Surrogate-model predictions

- silicon, single C interstitial in the first coordination shell of an interstitial Fe atom: ML-estimated HSE06 (remark: shallow levels aren't counted) energy of the +1/0 transition below the conduction band bottom 0.81 eV
- beta-Ga2O3 in C2/m, nearest-neighbor pair of an extra, interstitial F atom and a Be_i interstitial: surrogate HSE06 stabilization energy of the pair in Be_i(+2) + F_i(0) → Be_i–F_i(+2) 0.33 eV
- hafnon, HfSiO4, interstitial Ta atom with charge +4: ML-r2SCAN long-range migration barrier 0.94 eV
- monoclinic HfO2 in P21/c, complex of aluminum replacing a hafnium atom and molybdenum at a hafnium site: surrogate HSE06 (remark: shallow levels aren't counted) transition level above valence band (+1/0) 2.93 eV
- LaAlO3 in R-3c, Cr_i [+2], rhombohedral: estimated r2SCAN kinetic barrier to long-range diffusion 1.72 eV
- wurtzite GaN, one Cu atom in an interstitial position paired with substitutional O on the N site at nearest-neighbour distance: surrogate HSE06 charge-neutral pair binding energy 1.18 eV
- tetragonal ZrO2, Nb_Zr–V_Zr complex, q = -3: ML-predicted HSE06 energy barrier for diffusion (excluding formation) 3.47 eV
- germanium, Ta(Ge) diffusing via V(Ge) in charge state -2: ML-predicted r2SCAN migration barrier 1.45 eV
- 4H-SiC in P63mc, Cl on C's site next to interstitial Cu: ML-predicted HSE06 pair binding energy at total charge -1 1.24 eV
- θ-Al2O3 in C2/m, complex of a Hf_Al substitution and Ta on the Al site: surrogate HSE06 binding energy (positive if they attract) (Hf_Al(-1) + Ta_Al(0) → Hf_Al–Ta_Al(-1)) 1.34 eV
- In2O3 in Ia-3, Ag migration by the vacancy mechanism, bixbyite, on In's site, paired with a vacancy of In, charge -5: ML-predicted HSE06 activation energy for migration 1.98 eV
- CdTe in F-43m, Sn atom at an interstitial site [+4], zinc-blende: ML-predicted r2SCAN migration enthalpy 1.24 eV
- wurtzite AlN, Ba on the Al sublattice with the Ga_N substitutional defect as its nearest neighbour: ML-HSE06 binding energy (positive if they attract) (Ba_Al(-1) + Ga_N(0) → Ba_Al–Ga_N(-1)) 0.94 eV
- Y2O3, Hf atom at an interstitial site [+2], bixbyite: estimated r2SCAN activation energy for migration 2.12 eV
- zinc-blende InP in F-43m, As-on-In substitution in the first coordination shell of interstitial F: ML-HSE06 stabilization energy of the pair in As_In(0) + F_i(-1) → As_In–F_i(-1) 0.34 eV
- diamond, O on C's site next to interstitial Be: ML-estimated HSE06 (remark: shallow levels aren't counted) E_C − ε(+1/0) 3.2 eV
- bulk hexagonal BN, N on B's site next to P on B's site: ML-HSE06 neutral binding energy 1.28 eV
- rutile SnO2, nearest-neighbor pair of Ca in place of one Sn atom and Br in place of one O atom: ML-HSE06 (remark: shallow levels aren't counted) transition level above valence band (+1/-1) 1.3 eV
- alpha-quartz GeO2 in P3121, nearest-neighbour pair of N on the O sublattice and interstitial Na: estimated HSE06 binding energy of the pair in charge state 0 1.19 eV
- 2H-WSe2 in P63/mmc, Al on W's site next to B on W's site: ML-predicted HSE06 binding energy with pair and constituents neutral 0.8 eV
- zinc-blende SiGe, complex of the Si monovacancy and a single Al atom replacing Si at nearest-neighbour separation, an ordered alloy: ML-HSE06 binding energy (positive if they attract) (Al_Si(-1) + v_Si(-1) → Al_Si–v_Si(-2)) -0.14 eV
- zinc-blende ZnSe, Cl on the Se sublattice paired with Sc substituting for Zn at nearest-neighbour distance: ML-estimated HSE06 fixed-charge binding energy for Cl_Se(+1) + Sc_Zn(+1) + 2 e⁻ → Cl_Se–Sc_Zn(0) 0.08 eV
- cubic GaAs, Zr at a Ga site next to a vacancy on the Ga site: ML-estimated HSE06 (remark: shallow levels aren't counted) 0/-1 charge-state transition energy above the VBM 0.2 eV
- orthorhombic Si2N2O, 1NN complex of Ge at a site normally held by Si with a single Al atom replacing Si: estimated HSE06 complex binding energy for total charge -3 -1.05 eV